Machine-learning estimates, not calculations

With ML-predicted r²SCAN+rVV10, we obtain for anti-Ruddlesden–Popper Ca4Bi2O(001) covered by α-MoB(001) (remark: this method failed a lab check: work of separation) a work of separation of 1.24 J/m2.

Calculations on rhombohedral RbDyO2(10-11) covered by antifluorite Ir2P(111) with ML-predicted r²SCAN+rVV10 (remark: this method failed a lab check: work of separation) yield a work of separation of 0.6 J/m2.

With ML-predicted r²SCAN+rVV10, we obtain for P6/mmm LaCu2(10-11) on Pnnm FeAs2(001) (remark: this method failed a lab check: work of separation) a work of separation of 2.67 J/m2.

With ML-predicted r²SCAN+rVV10, we obtain for tetragonal W2B(001) covered by cubic VN(100) a work of separation of 4.1 J/m2.

Calculations on hexagonal Hf5Al3N(0001) covered by hexagonal AlB2(0001) with ML-predicted r²SCAN+rVV10 yield a work of separation of 4.23 J/m2.

With ML-predicted r²SCAN+rVV10, we obtain for cubic Co2MnSi(110) covered by rhombohedral Bi(0001) a work of separation of 1.31 J/m2.

With ML-predicted r²SCAN+rVV10, we obtain for Im-3m Mo(110) on I41/amd Mo2N(001) a work of separation of 4.23 J/m2.

With ML-predicted r²SCAN+rVV10, we obtain for hexagonal Ti2AlC(0001) covered by orthorhombic CaAg(010) a work of separation of 2.07 J/m2.

Calculations on P6/mmm SrAg5(11-21) on F-43m BeSe(100) with ML-predicted r²SCAN+rVV10 (remark: this method failed a lab check: work of separation) yield a work of separation of 1.18 J/m2.

Calculations on tetragonal Mo5Si3(110) covered by hexagonal FeSn(10-10) with ML-predicted r²SCAN+rVV10 yield a work of separation of 2.84 J/m2.

With ML-predicted r²SCAN+rVV10, we obtain for Pnnm Pd2B(110) on P6/mmm TiB2(0001) a work of separation of 4.31 J/m2.

Calculations on Fm-3m NbN(100) on P-43m Cu3TaS4(110) with ML-predicted r²SCAN+rVV10 (remark: this method failed a lab check: work of separation) yield a work of separation of 1.04 J/m2.